Values estimated by a neural network for real and hypothetical materials (not simulated directly).

ML-r2SCAN with HSE06's shift run on In19Ge12Te22Se47 glass (at.%) (remark: a learned potential made the glass; this method failed a lab check) finished: estimated Tauc gap = 1.08 eV
ML-r2SCAN, quasi-harmonic to first order run on triclinic Ca2PbZrO6 in P-1 finished: direction-averaged linear expansion coefficient α_L(300 K) computed with the r2SCAN functional = 7.7 ×10⁻⁶ K⁻¹
ML-r2SCAN+rVV10 run on monoclinic C7H5NO3Se in P21/c finished: m_e* = 4.7 mₑ
ML-r2SCAN meta-GGA run on hexagonal Y2Ti3Si in P63/mmc, interchange of one Si atom and one Ti atom, charge: 0 finished: energy required to interchange two atoms on nearby lattice sites = 1.18 eV